formula  symmetry  theory  heat of formation [eV per atom]
Ca2Cu(AsO4)2  P-1  ML-r²SCAN  -2.05
Na8In2Fe  C2/m  ML-r²SCAN  0.05
BaAu2AgS4  I222  ML-r²SCAN+rVV10  -0.65
Sc16Al4Ni3Ru8Rh  C222  ML-r²SCAN  -0.63
TaNi7  C2/m  ML-r²SCAN  -0.13
Mn2CoZn  Fm-3m  ML-r²SCAN  -0.10
CHKN4O  P1  ML-r²SCAN+rVV10  -0.42
Ca4V2In  P63/mmc  ML-r²SCAN  0.00
Sr3Be3Te2O12  Ia-3d  ML-r²SCAN  -2.47
YSc2Hf2N5  Pmn21  ML-r²SCAN  -2.04
Mg6Nb5Cu  Immm  ML-r²SCAN  0.12
Hf4SnC2Sb  P-6m2  ML-r²SCAN  -0.82